Values estimated by a neural network:

ML-r2SCAN+rVV10 run on P-6m2 NbN(10-10) on Cmcm ScSi(001) (remark: this method failed a lab check) finished: work of separation = 2.0 J/m²
ML-r2SCAN+rVV10 run on Imm2 Cu2SnTe3(010) on F-43m BeS(110) (remark: this method failed a lab check) finished: work of separation = 0.2 J/m²
ML-r2SCAN+rVV10 run on orthorhombic Ir2Si (010)/tetragonal Ni2B (110) stack (remark: this method failed a lab check) finished: work of separation = 4.7 J/m²
ML-r2SCAN+rVV10 run on orthorhombic Ag2O3 (010)/ferroelectric orthorhombic HfO2 (100) stack (remark: this method failed a lab check) finished: work of separation = 1.9 J/m²
ML-r2SCAN+rVV10 run on Cmc21 Ca3Ti2O7(100) on Pnma MgB4(100) (remark: this method failed a lab check) finished: work of separation = 1.2 J/m²
ML-r2SCAN+rVV10 run on Pm-3m LaMg(100) on Fdd2 Ba3P4(010) (remark: this method failed a lab check) finished: work of separation = 1.6 J/m²
ML-r2SCAN+rVV10 run on tetragonal Ba2OTe (001)/orthorhombic MoO3 (100) stack (remark: this method failed a lab check) finished: work of separation = 0.5 J/m²
ML-r2SCAN+rVV10 run on hexagonal Sc5Si3 (0001)/cubic LiBr (100) stack (remark: this method failed a lab check) finished: work of separation = 0.7 J/m²
ML-r2SCAN+rVV10 run on Fm-3m HoTe(100) on I41md NbAs(001) (remark: this method failed a lab check) finished: work of separation = 2.4 J/m²
ML-r2SCAN+rVV10 run on F-43m NdPdBi(110) on Fd-3m Si(111), fit 2 (remark: this method failed a lab check) finished: work of separation = 2.1 J/m²
ML-r2SCAN+rVV10 run on tetragonal TaTe4 (110)/tetragonal BaMoO4 (101) stack (remark: this method failed a lab check) finished: work of separation = 0.3 J/m²
ML-r2SCAN+rVV10 run on Pm-3m HoMg(110) on P6/mmm CoSn(10-10) (remark: this method failed a lab check) finished: work of separation = 2.8 J/m²
ML-r2SCAN+rVV10 run on cubic ZrO2 (110)/orthorhombic CsCuO (100) stack (remark: this method failed a lab check) finished: work of separation = 1.0 J/m²
ML-r2SCAN+rVV10 run on monoclinic As2Te3 (100)/wurtz-stannite Cu2CdSiS4 (010) stack (remark: this method failed a lab check) finished: work of separation = 0.3 J/m²
ML-r2SCAN+rVV10 run on tetragonal FePt (100)/cubic MgAl2O4 (110) stack (remark: this method failed a lab check) finished: work of separation = 1.7 J/m²
ML-r2SCAN+rVV10 run on ilmenite-type CaSnO3 (01-12)/chalcopyrite MgGeP2 (110) stack (remark: this method failed a lab check) finished: work of separation = 1.3 J/m²
ML-r2SCAN+rVV10 run on rhombohedral Sb2TeSe2 (0001)/cubic ZnS (100) stack (remark: this method failed a lab check) finished: work of separation = 0.3 J/m²
ML-r2SCAN+rVV10 run on R-3m BaGeF6(11-20) on P-3m1 Ba5Ta4O15(0001) (remark: this method failed a lab check) finished: work of separation = 0.5 J/m²
ML-r2SCAN+rVV10 run on P63/mmc Cd(10-10) on Pbam PbZrO3(001) (remark: this method failed a lab check) finished: work of separation = 0.8 J/m²
ML-r2SCAN+rVV10 run on orthorhombic Ag3Sn (100)/bcc W (100) stack (remark: this method failed a lab check) finished: work of separation = 3.3 J/m²
ML-r2SCAN+rVV10 run on cubic C (110)/cubic BAs (111)A stack, coincidence cell 2 (remark: this method failed a lab check) finished: work of separation = 3.6 J/m²
ML-r2SCAN+rVV10 run on orthorhombic CaZrO3 (010)/cubic ZnS (111)A stack, coincidence cell 3 (remark: this method failed a lab check) finished: work of separation = 1.3 J/m²
ML-r2SCAN+rVV10 run on tetragonal Ti5Si4 (001)/kesterite Cu2ZnSnS4 (001) stack, coincidence cell 2 (remark: this method failed a lab check) finished: work of separation = 3.0 J/m²
ML-r2SCAN+rVV10 run on Cmcm YSi(001) on R-3m RbLuSe2(0001) (remark: this method failed a lab check) finished: work of separation = 0.3 J/m²